Machine-learning estimates.

ML-r²SCAN with HSE06 band edges gives a P self-interstitial in Rb3P6N11 in P4bm (remark: further charges may be stable) a transition level above valence band (0/-1) of 2.93 eV.